{"formula": "monoclinic CrMoO₃", "sg": "C2/c, No. 15", "case": "(111̄) facet", "xc": "ML-r²SCAN+U", "surface formation energy [J m-2]": 1.7}
{"formula": "Sc₂O₃–Nb₂O₅ glass (55 mol% Sc₂O₃, 45 mol% Nb₂O₅)", "xc": "ML-r²SCAN with HSE06's shift", "remark": "a learned potential made the glass; this method failed a lab check", "predicted Tauc gap [eV]": 4.4}
{"formula": "I4/mcm KN3(001) on R-3c Al2O3(01-12), fit 2", "xc": "ML-r²SCAN+rVV10 with HSE06 band edges", "valence-band edge of KN₃ above that of Al₂O₃ [eV]": 0.8}
{"formula": "Al₀.₅₅Lu₀.₄₅O₁.₁₁N₀.₂₆ glass", "xc": "ML-r²SCAN+rVV10", "remark": "a learned potential made the glass", "formation energy relative to the pure elements [eV per atom]": -3.1}
{"formula": "Pd with Ba in solid solution (900 K)", "xc": "ML-DFT (r2SCAN)", "grain boundary segregation free energy [eV]": -1.4}
{"formula": "CsCl-type BeRh", "case": "(211) facet", "xc": "ML-RPBE", "DFT-RPBE adsorption energy E_ads of H [eV]": -0.4}
{"formula": "Ge₁₆Te₁₇Se₆₇ glass (at.%)", "xc": "ML-r²SCAN+rVV10", "remark": "a learned potential made the glass", "Young's modulus of elasticity [GPa]": 14}
{"formula": "Fm-3m MgO(100) on Pnma LaAsTe(001)", "xc": "ML-r²SCAN+rVV10 with HSE06 band edges", "valence-band edge of MgO above that of LaAsTe [eV]": -3.3}